ML-r²SCAN predicts that SmOF (space group P4/nmm) (at 300 K) has an isotopically pure lattice thermal conductivity of 6.7 W/(m·K).

ML-r²SCAN predicts that Cs₂PdAs₂ (space group Cmcm) has a direction-averaged phonon thermal conductivity of the isotopically pure crystal at 300 K from the Boltzmann transport equation with r2SCAN of 0.57 W/(m·K).

ML-r²SCAN predicts that In7B2As3S7 (space group Pmm2) (at 300 K) has an isotopically pure lattice thermal conductivity of 3.4 W/(m·K).

ML-r²SCAN gives Ca₃Y₂Sb₄ (space group P2₁/c) (temperature: 300) a direction-averaged phonon thermal conductivity of the isotopically pure crystal at 300 K from the Boltzmann transport equation with r2SCAN of 1.50 W/(m·K).

ML-r²SCAN predicts that AgHf₇O₁₆ (space group P1) has a direction-averaged phonon thermal conductivity of the isotopically pure crystal at 300 K from the Boltzmann transport equation with r2SCAN of 5.6 W/(m·K).

ML-r²SCAN gives Li2FeVSe2S2 (space group P21212) a direction-averaged phonon thermal conductivity of the isotopically pure crystal at 300 K from the Boltzmann transport equation with r2SCAN of 4.8 W/(m·K).

ML-r²SCAN predicts that Hg2As3P (space group P212121) has a direction-averaged phonon thermal conductivity of the isotopically pure crystal at 300 K from the Boltzmann transport equation with r2SCAN of 0.63 W/(m·K).

ML-r²SCAN predicts that Ca₂₈Zr₇Ta₂VN₃₃ (space group P6₃) (at 300 K) has an isotopically pure lattice thermal conductivity of 3.3 W/(m·K).

ML-r²SCAN+rVV10 predicts that Ca₃Ga₆Cu₃AgP₁₄ (space group Cm) has a direction-averaged phonon thermal conductivity of the isotopically pure crystal at 300 K from the Boltzmann transport equation with r2SCAN of 1.88 W/(m·K).

ML-r²SCAN+rVV10 predicts that TlFe₂Sn₂SeS₃ (space group Pca2₁) (temperature: 300) has a direction-averaged phonon thermal conductivity of the isotopically pure crystal at 300 K from the Boltzmann transport equation with r2SCAN of 0.69 W/(m·K).

ML-r²SCAN+rVV10 gives Bi₂Se₂S (space group Pnnm) a direction-averaged phonon thermal conductivity of the isotopically pure crystal at 300 K from the Boltzmann transport equation with r2SCAN of 1.23 W/(m·K).

ML-r²SCAN+rVV10 predicts that NaMgAlBr2Cl4 (space group Pnma) (temperature: 300) has a direction-averaged phonon thermal conductivity of the isotopically pure crystal at 300 K from the Boltzmann transport equation with r2SCAN of 0.68 W/(m·K).

ML-r²SCAN gives KCa₃Si₂N₅ (space group C2/c) (temperature: 300) a direction-averaged phonon thermal conductivity of the isotopically pure crystal at 300 K from the Boltzmann transport equation with r2SCAN of 2.67 W/(m·K).

ML-r²SCAN gives Li₃AuS₂ (space group R3̄c) (at 300 K) an isotopically pure lattice thermal conductivity of 3.3 W/(m·K).

ML-r²SCAN predicts that Na₄Zn₇Ge₆Sb₁₀ (space group R3c) (temperature: 300) has a direction-averaged phonon thermal conductivity of the isotopically pure crystal at 300 K from the Boltzmann transport equation with r2SCAN of 0.65 W/(m·K).

ML-r²SCAN+rVV10 predicts that BaGeO₂ (space group P2₁/c) (temperature: 300) has a direction-averaged phonon thermal conductivity of the isotopically pure crystal at 300 K from the Boltzmann transport equation with r2SCAN of 1.53 W/(m·K).